Values estimated by a neural network

[ML-r2SCAN] AlRhTi in P6_3/mmc, (0001) facet: DFT-r2SCAN adsorption energy of atomic sulfur = -2.47 eV
[ML-r2SCAN] AgPt2Sb3 in P6_3/mmc, (10-10) facet: DFT-r2SCAN adsorption energy of atomic sulfur = -0.22 eV
[an ML model of the study of adsorption in HSE06 (starting from r²SCAN's structures)] BBe2C2Ti4 in P-3m1, (11-20) facet: HSE06 ΔE_ads(N) = -2.77 eV
[an ML model of the study of adsorption in HSE06 (starting from r²SCAN+rVV10's structures)] CsHfThAgSe5 in P1, (001) surface: CO adsorption energy (HSE06) = -0.25 eV